Surrogate-model predictions

Q: What does surrogate r2SCAN+rVV10 give for Fm3̄m NdTe(100) on top of R3̄m AgScO₂(011̄2) (remark: this method failed a lab check: work of separation)?
A: The interfacial work of separation is 1.3 J m-2.

Q: What does surrogate r2SCAN+rVV10 give for I4₁/amd Sn(101) on top of Im3̄m Mo(110)?
A: The interfacial work of separation is 3 J m-2.

Task: estimate the surrogate r2SCAN+rVV10 result for La(001) on LiTaO3(11−20) (lithium niobate structure) (remark: this method failed a lab check: a work of adhesion's change between two substrates).
Answer: interfacial work of separation 1.7 J m-2

Task: estimate the surrogate r2SCAN+rVV10 result for Pna2₁ CdP₂(110) on top of Fm3̄m CeO₂(110).
Answer: interfacial work of separation 0.9 J m-2

Task: estimate the surrogate r2SCAN+rVV10 result for P6₃/m Nb₃Te₄(101̄0) on top of R3̄ Pd₂₀Te₇(112̄0).
Answer: interfacial work of separation 1.4 J m-2

Q: What does surrogate r2SCAN+rVV10 give for a Co(0001) coating on rock salt-structured NaCl(001) (remark: this method failed a lab check: a work of adhesion's change between two substrates)?
A: The interfacial work of separation is 0.5 J m-2.

Task: estimate the surrogate r2SCAN+rVV10 result for Immm V₃B₄(001) on top of P3₁21 BiPO₄(101̄0) (remark: this method failed a lab check: work of separation).
Answer: interfacial work of separation 2.4 J m-2

Q: What does surrogate r2SCAN+rVV10 give for Fm3̄m SrO(100) on top of F4̄3m NbRuSb(110)?
A: The interfacial work of separation is 1.1 J m-2.